Estimates for ideal, clean interfaces

{"compound": "PdCoO2(01-15) (R-3m) on Y5Ge3(0001) (P63/mcm)", "method": "ML-predicted r2SCAN+rVV10", "separation work [J m-2]": 4.04}
{"compound": "BN(110) (F-43m) on ZrS2(0001) (P-3m1)", "method": "ML-predicted r2SCAN+rVV10", "separation work [J m-2]": 0.3}
{"compound": "MnSb(10-10) (P63/mmc) on Ga2O3(100) (C2/m)", "method": "ML-predicted r2SCAN+rVV10", "remark": "this method failed a lab check: work of separation", "separation work [J m-2]": 0.32}
{"compound": "Ni2Si(001) (Pnma) on HfO2(100) (P42/nmc)", "method": "ML-predicted r2SCAN+rVV10", "remark": "this method failed a lab check: work of separation", "separation work [J m-2]": 2.47}
{"compound": "LuMg(111) (Pm-3m) on CaMg2Sb2(0001) (P-3m1)", "method": "ML-predicted r2SCAN+rVV10", "remark": "this method failed a lab check: work of separation", "separation work [J m-2]": 1.64}
{"compound": "B13C2(01-12) (R-3m) on V2GaC(0001) (P63/mmc)", "method": "ML-predicted r2SCAN+rVV10", "separation work [J m-2]": 6.39}
{"compound": "P63/mmc Zr(10-11) on Cmc21 WP2(111)", "method": "ML-predicted r2SCAN+rVV10", "separation work [J m-2]": 4.29}
{"compound": "Sb(0001) on CaWO4(001) (scheelite structure)", "method": "ML-predicted r2SCAN+rVV10", "remark": "this method failed a lab check: a work of adhesion's change between two substrates", "ideal work of separation (W_sep) [J m-2]": 0.27}
{"compound": "PbF2(111) (Fm-3m) on BeTe(110) (F-43m)", "method": "ML-predicted r2SCAN+rVV10", "separation work [J m-2]": 0.78}
{"compound": "MgCl2(0001) (P-3m1) on CaSO4(001) (Cmcm)", "method": "ML-predicted r2SCAN+rVV10", "separation work [J m-2]": 0.22}
{"compound": "interface between Ir(111) and GaPO4(01−12)", "method": "ML-predicted r2SCAN+rVV10", "remark": "this method failed a lab check: a work of adhesion's change between two substrates", "ideal work of separation (W_sep) [J m-2]": 1.03}
{"compound": "LaPb3(111) (Pm-3m) on TiB2(0001) (P6/mmm)", "method": "ML-predicted r2SCAN+rVV10", "separation work [J m-2]": 3.12}
{"compound": "Hf3Ge(110) (P42/n) on Tm(0001) (P63/mmc)", "method": "ML-predicted r2SCAN+rVV10", "separation work [J m-2]": 3.06}
{"compound": "P63mc CdS(11-20) on P-421m BaS3(100)", "method": "ML-predicted r2SCAN+rVV10", "separation work [J m-2]": 0.38}
{"compound": "K2SO4(001) (Pnma) on Gd3GaO6(110) (Cmc21)", "method": "ML-predicted r2SCAN+rVV10", "separation work [J m-2]": 1.16}
{"compound": "interface between Be(0001) and OsB2(110)", "method": "ML-predicted r2SCAN+rVV10", "remark": "this method has passed no lab check, and failed one on pairs that react", "ideal work of separation (W_sep) [J m-2]": 3.9}
{"compound": "Na(110) (Im-3m) on VTc(111) (Pm-3m)", "method": "ML-predicted r2SCAN+rVV10", "separation work [J m-2]": 1.45}
{"compound": "P4/mmm TaRu(111) on Cmcm Nb2B3(010)", "method": "ML-predicted r2SCAN+rVV10", "separation work [J m-2]": 4.36}
{"compound": "PdCoO2(01-12) (R-3m) on AgCoO2(10-10) (P63/mmc)", "method": "ML-predicted r2SCAN+rVV10", "remark": "this method failed a lab check: work of separation", "separation work [J m-2]": 1.76}
{"compound": "R-3m TlSbTe2(01-12) on I222 Ag2BaSnS4(010)", "method": "ML-predicted r2SCAN+rVV10", "separation work [J m-2]": 0.45}
{"compound": "P63/mmc Re(10-10) on P4/mmm FePt(001)", "method": "ML-predicted r2SCAN+rVV10", "separation work [J m-2]": 5.31}
{"compound": "interface between CuAu(101) and rutile-structured TiO2(100)", "method": "ML-predicted r2SCAN+rVV10", "remark": "this method failed a lab check: a work of adhesion's change between two substrates", "ideal work of separation (W_sep) [J m-2]": 0.68}
{"compound": "Co2MnSi(110) (Fm-3m) on IrO2(100) (P42/mnm)", "method": "ML-predicted r2SCAN+rVV10", "separation work [J m-2]": 3.15}
{"compound": "R3m GeTe(11-20) on R-3c AlF3(10-14)", "method": "ML-predicted r2SCAN+rVV10", "separation work [J m-2]": 0.37}
{"compound": "Cu(100) (Fm-3m) on BaNb2O6(010) (C2221)", "method": "ML-predicted r2SCAN+rVV10", "remark": "this method failed a lab check: work of separation", "separation work [J m-2]": 0.85}
{"compound": "Pb(100) (Fm-3m) on HfGe2(010) (Cmcm)", "method": "ML-predicted r2SCAN+rVV10", "separation work [J m-2]": 1.33}
{"compound": "P63/mmc SrAgP(10-14) on P42/mnm GeO2(100)", "method": "ML-predicted r2SCAN+rVV10", "separation work [J m-2]": 0.95}
{"compound": "Co(0001) (P63/mmc) on MoSi2(001) (I4/mmm)", "method": "ML-predicted r2SCAN+rVV10", "separation work [J m-2]": 3.95}
{"compound": "ZrSiSe(001) (P4/nmm) on Ni3Si(100) (Pm-3m)", "method": "ML-predicted r2SCAN+rVV10", "separation work [J m-2]": 2.13}
{"compound": "PtAl(100) (P213) on LiPb(01-12) (R-3m)", "method": "ML-predicted r2SCAN+rVV10", "separation work [J m-2]": 1.66}
{"compound": "Nb4N5(100) (I4/m) on AuBr(001) (P42/ncm)", "method": "ML-predicted r2SCAN+rVV10", "remark": "this method failed a lab check: work of separation", "separation work [J m-2]": 1.22}
{"compound": "Fm-3m Pb(100) on P63/mmc WB2(0001)", "method": "ML-predicted r2SCAN+rVV10", "separation work [J m-2]": 2.47}